{"compound": "junction between Sn0.125Ge0.875 and Ge0.5625Si0.4375 grown on Ge(001)", "method": "ML-HSE06 + SOC", "remark": "this method failed a lab check", "hole barrier from the first layer into the second layer [eV]": 0.51}
{"compound": "junction between In0.25Al0.625Ga0.125As and In0.4375Al0.5625As0.1875P0.8125 grown on Zn0.8125Cd0.1875S(110)", "method": "ML-HSE06 + SOC", "remark": "this method failed a lab check", "hole barrier from the first layer into the second layer [eV]": 0.47}
{"compound": "junction between GaP0.75As0.25 and GaP0.625As0.375 grown on GaAs0.9375P0.0625(001)", "method": "ML-HSE06 + SOC", "remark": "this method failed a lab check", "hole barrier from the first layer into the second layer [eV]": -0.03}
{"compound": "junction between Mg0.25Zn0.75Se and Ga0.875In0.125P grown on In0.125Ga0.875P(110)", "method": "ML-HSE06 + SOC", "remark": "this method failed a lab check", "hole barrier from the first layer into the second layer [eV]": -0.48}
{"compound": "junction between Sn0.125Ge0.875 and Ge0.65625Si0.34375 grown on Si0.96Ge0.04(001)", "method": "ML-HSE06 + SOC", "remark": "this method failed a lab check", "hole barrier from the first layer into the second layer [eV]": 0.63}
{"compound": "junction between Ga0.5625In0.4375As and Al0.6875In0.3125As grown on In0.75Ga0.25As(001)", "method": "ML-HSE06 + SOC", "remark": "this method failed a lab check", "hole barrier from the first layer into the second layer [eV]": 0.30}
{"compound": "junction between AlSb0.0625P0.9375 and Al0.8125In0.1875P grown on Al0.25Ga0.75P(001)", "method": "ML-HSE06 + SOC", "remark": "this method failed a lab check", "hole barrier from the first layer into the second layer [eV]": 0.21}
{"compound": "In0.25Al0.25Ga0.5As/InAs0.0625P0.9375 on GaAs(110)", "method": "ML-HSE06 + SOC", "remark": "this method failed a lab check", "hole barrier from the first layer into the second layer [eV]": 0.17}
{"compound": "In0.4375Al0.5625Sb/InSb on GaSb(001)", "method": "ML-HSE06 + SOC", "remark": "this method failed a lab check", "hole barrier from the first layer into the second layer [eV]": -0.41}
{"compound": "junction between Ga0.875Al0.125As and Ga0.0625Al0.9375As grown on AlAs0.3125P0.6875(001)", "method": "ML-HSE06 + SOC", "remark": "this method failed a lab check", "hole barrier from the first layer into the second layer [eV]": 0.50}
{"compound": "junction between In0.5625Al0.1875Ga0.25As and In0.25Al0.75As0.75Sb0.25 grown on InAs(001)", "method": "ML-HSE06 + SOC", "remark": "this method failed a lab check", "hole barrier from the first layer into the second layer [eV]": 0.01}
{"compound": "junction between Sn0.0625Ge0.9375 and Ge0.59375Si0.40625 grown on Ge(001)", "method": "ML-HSE06 + SOC", "remark": "this method failed a lab check", "hole barrier from the first layer into the second layer [eV]": 0.37}
{"compound": "junction between Al0.4375In0.5625P and Si0.125Ge0.75Sn0.125 grown on GaAs(001)", "method": "ML-HSE06 + SOC", "remark": "this method failed a lab check", "hole barrier from the first layer into the second layer [eV]": -1.39}
{"compound": "junction between GaSb0.5As0.5 and InSb grown on InSb(001)", "method": "ML-HSE06 + SOC", "remark": "this method failed a lab check", "hole barrier from the first layer into the second layer [eV]": 0.23}
{"compound": "InAs0.4375P0.5625/In0.125Ga0.875As on InP(001)", "method": "ML-HSE06 + SOC", "remark": "this method failed a lab check", "hole barrier from the first layer into the second layer [eV]": -0.29}
{"compound": "Al0.0625Ga0.9375As/In0.6875Al0.3125P on In0.625Al0.375As(001)", "method": "ML-HSE06 + SOC", "remark": "this method failed a lab check", "hole barrier from the first layer into the second layer [eV]": 0.62}
{"compound": "junction between Al0.125In0.875As and In0.25Al0.75As0.1875Sb0.8125 grown on InP(001)", "method": "ML-HSE06 + SOC", "remark": "this method failed a lab check", "hole barrier from the first layer into the second layer [eV]": -0.48}
{"compound": "junction between GaSb0.875As0.125 and InSb0.5P0.5 grown on AlAs0.0625Sb0.9375(110)", "method": "ML-HSE06 + SOC", "remark": "this method failed a lab check", "hole barrier from the first layer into the second layer [eV]": 0.30}
{"compound": "junction between Zn0.3125Hg0.6875Te and GaSb grown on ZnTe(001)", "method": "ML-HSE06 + SOC", "remark": "this method failed a lab check", "hole barrier from the first layer into the second layer [eV]": -0.14}
{"compound": "junction between Si and Si grown on Si0.75Ge0.25(001)", "method": "ML-HSE06 + SOC", "remark": "this method failed a lab check", "hole barrier from the first layer into the second layer [eV]": 0.00}
{"compound": "junction between ZnSe0.125S0.875 and AlP grown on ZnS(110)", "method": "ML-HSE06 + SOC", "remark": "this method failed a lab check", "hole barrier from the first layer into the second layer [eV]": -0.61}
{"compound": "junction between InP0.9375As0.0625 and In0.875Al0.125As0.8125Sb0.1875 grown on InAs(110)", "method": "ML-HSE06 + SOC", "remark": "this method failed a lab check", "hole barrier from the first layer into the second layer [eV]": -0.40}
{"compound": "junction between Ga0.125In0.875As and ZnTe0.1875Se0.8125 grown on InP(001)", "method": "ML-HSE06 + SOC", "remark": "this method failed a lab check", "hole barrier from the first layer into the second layer [eV]": 0.62}
{"compound": "Zn0.6875Cd0.3125Se0.8125Te0.1875/MgS0.3125Se0.6875 on InP(001)", "method": "ML-HSE06 + SOC", "remark": "this method failed a lab check", "hole barrier from the first layer into the second layer [eV]": 1.28}